Estimated by a model fitted to DFT

{"formula": "Sc(0001)–WB(110) interface", "xc": "surrogate r2SCAN+rVV10", "remark": "this method has passed no lab check, and failed one on pairs that react", "work of separation (WoS) [J/m²]": 4.16}
{"formula": "Fm-3m NiSi2(110) on R-3c Fe2O3(01-12)", "xc": "surrogate r2SCAN+rVV10", "remark": "this method failed a lab check: work of separation", "work of interfacial separation [J/m²]": 1.34}
{"formula": "P4/mmm FeNi(100)/I4/mcm Nb5Si3(100)", "xc": "surrogate r2SCAN+rVV10", "work of interfacial separation [J/m²]": 4.24}
{"formula": "I4/mmm ZrAl3(001)/P41212 MgAs4(100)", "xc": "surrogate r2SCAN+rVV10", "remark": "this method failed a lab check: work of separation", "work of interfacial separation [J/m²]": 1.54}